Estimates, from a fitted model

# ML-estimated energy gap [electron-volts]
Ga0.9Sb1.1Te0.15 is 0.61
Na0.6Ag0.4AsF6 is 3.68
LaMnSbSe is 0.64
Cd0.92Zn0.08Te is 1.56
Nd4H3Sb4 is 0.62
MnBr1.8Cl0.2 is 4.83
Yb2SeCl2O11 is 4.05
Ba6GaB3S12 is 3.08
RbYSe2 is 3.23
Tl0.94In0.8Sn0.06Se2 is 1.63
TbNb0.2P0.8O4 is 4.72
Na0.29K0.71AsSe2 is 1.92
Cs4Nd2Hg12TeS16 is 1.81
Cd3AgAsSe6 is 1.30
BaPd3O4 is 0.41
Pr2VCoO6 is 0.50